Within ML-r²SCAN, Mo2NiPdCu2Al2 (space group P-4m2) is found to have a solar absorptivity of the opaque material of 42.0 %.